Ca3Ac2Sc4O12 (Cm) by ML-r2SCAN -> zero point energy 58 meV/atom
TlY2BiO7 (C2221) by ML-r2SCAN -> zero point energy 57 meV/atom
Cu3CrS4 (Cmm2) by ML-r2SCAN -> zero point energy 41 meV/atom
Fe3AsO6 (F-43m) by ML-r²SCAN+U -> zero point energy 65 meV/atom
CaHf(AsO4)2 (I-4m2) by ML-r2SCAN -> zero point energy 75 meV/atom
Mg3N2 (C2/m) by ML-r2SCAN -> zero point energy 71 meV/atom
Sn3GeIBr8 (R-3m) by ML-r²SCAN+rVV10 -> zero point energy 16 meV/atom
ordered Hf0.5Ti0.5O2 (P2/c) by ML-r2SCAN -> zero point energy 72 meV/atom
Nd5Sb2O12 (C2) by ML-r²SCAN+U -> zero point energy 57 meV/atom
C9H4Br3N (P21/c) by ML-r2SCAN -> zero point energy 166 meV/atom
NaBaInS3 (Cmcm) by ML-r²SCAN+rVV10 -> zero point energy 30 meV/atom
Al2SnO4F2 (Pnma) by ML-r2SCAN -> zero point energy 78 meV/atom
Sr2IrO4 (I41/acd) by ML-r2SCAN -> zero point energy 52 meV/atom
CuPtVO6 (P-31c) by ML-r2SCAN -> zero point energy 69 meV/atom
Zn2SnAs2Po (P3m1) by ML-r²SCAN+rVV10 -> zero point energy 25 meV/atom
Ra2Cu(PO4)2 (P21) by ML-r2SCAN -> zero point energy 79 meV/atom
Ca6Ru3O14 (R-3m) by ML-r2SCAN -> zero point energy 62 meV/atom
InAlSeS (P-3m1) by ML-r²SCAN+rVV10 -> zero point energy 38 meV/atom
NiMgFeS3 (P21/m) by ML-r²SCAN+rVV10 -> zero point energy 40 meV/atom
SrMnWO6 (P312) by ML-r²SCAN+U -> zero point energy 71 meV/atom
K2PaTaO6 (Fm-3m) by ML-r2SCAN -> zero point energy 53 meV/atom
IrPt5 (Cmmm) by ML-r2SCAN -> zero point energy 22 meV/atom
Ba3Gd4O9 (R3) by ML-r2SCAN -> zero point energy 44 meV/atom
KLaGeS4 (P21) by ML-r²SCAN+rVV10 -> zero point energy 35 meV/atom